The following values are all machine-learning estimates of the named functional's results, rather than calculations or measurements. Some random noise has been added.

ML-estimated r2SCAN+rVV10 | an interface holding 12.0 Al atoms per square nanometre between Nb(110) and LiYF4(101) (scheelite structure) (remark: this method failed a lab check: a work of adhesion's change between two substrates) | work of separation (relaxed, with the impurity staying on whichever surface gives the lower energy) | 0.8 J/m²
[ML-estimated HSE06] The pairwise binding energy for Re substituting for Al paired with vanadium occupying one Al site at nearest-neighbour distance in AlN (remark: all defects neutral) is 0.5 eV.
Estimated work of separation for the interface between CuZn(110) and rock salt-type ZrN(001) containing F at a dose of 8.5e14 cm^-2 (remark: this method has passed no lab check, and failed one on pairs that react) (ML-estimated r2SCAN+rVV10): 0.8 J/m2.
If you need the binding energy (cost of moving the two defects far apart, all species neutral) for a substitutional O atom in the first coordination shell of Zn at a site normally held by Si in Si, ML-estimated HSE06 gives 2.29 eV.
The value we adopt for the ML-estimated r2SCAN interface segregation energy (lowest-energy interface site minus semiconductor bulk site) of an interstitial Zn atom at the boundary between Si(110) and a film of Lu (hcp) (remark: an idealized interface) is -2.52 eV.
ML-estimated HSE06 | the nearest-neighbour configuration of the Ag-on-W substitution and one Sb atom in place of a host S atom in monolayer WS2 (remark: all defects neutral) | pairwise binding energy | 1.36 eV
If you need the minimum segregation energy (interface minus semiconductor interior, at the most favourable site) for N at an interstitial site at an interface site in the amorphous Al2O3/Si3Ge(001) stack (remark: an idealized interface; a learned potential made the glass), ML-estimated r2SCAN gives -2.6 eV.
Our ML-estimated r2SCAN estimate of the segregation energy per dopant atom for a single Mo interstitial at the buried interface of amorphous Ta0.7Ga0.3O2.2-covered Si(001) (remark: an idealized interface; a learned potential made the glass) is about -0.06 eV.
Property: complex binding energy (sum of the two neutral formation energies minus that of the neutral pair); system: a single Sb atom replacing P and a single Sb atom replacing P side by side in GaP; ML-estimated HSE06 value: about 0.1 eV.
Turning to a single W interstitial held at a vacancy decorated with two P on adjacent substitutional sites in germanium, the ML-estimated HSE06 sequential binding energy (energy with which the preformed neutral cluster holds one further neutral interstitial) amounts to about 3.8 eV.
The ML-estimated HSE06 neutral-pair binding energy (positive when the pair is more stable than its separate neutral parts) for the Sb_Si substitutional defect and interstitial Co in adjacent positions in the SiGe, ordered as zinc blende (the real alloy is random) lattice is 0.40 eV.
For the Au(111)/rhenium trioxide-type ReO3(110) stack with Zr at 3.8 atoms per nm² between the layers (remark: not checked against measurements), ML-estimated r2SCAN gives the film-substrate work of separation (including relaxation, with the impurity remaining on the surface where it is more stable) as 1.1 J/m².
As for the 1NN complex of Mg occupying one Ga site with an interstitial Pt atom in GaN, the binding energy (separated minus paired, all defects neutral) with ML-estimated HSE06 comes out at about 2.74 eV.
In the ML-estimated HSE06 description of CeO2 with the N-on-O substitution sitting right next to the Nb_i defect, the binding energy (energy released when two neutral defects form a neutral pair) is about 2.5 eV.
